Compound	Space group	System	Functional	Remark	Result
hexagonal Nb3Te4	P63/m, No. 176	-	ML-DFT-r2SCAN	-	free-carrier plasma frequency 1.62 eV
rhombohedral In2GeSe2	R3m, No. 160	(0001) surface	ML-DFT-r2SCAN	-	ionization energy 5.68 eV
crystalline NbRu/amorphous HfSiO4, with 4.5 interfacial O atoms per nm²	-	-	ML-DFT-r2SCAN	a learned potential made the glass	unrelaxed W_sep 1.89 J/m²
monoclinic FrLa2AgTe2S2	P21/c, No. 14	-	ML-DFT-r2SCAN	-	electron band mass 0.83 mₑ